# Approximate values from a learned model (not first-principles results)

- amorphous La66Si34 oxide: ML-r²SCAN (remark: a learned potential made the glass) static dielectric constant 18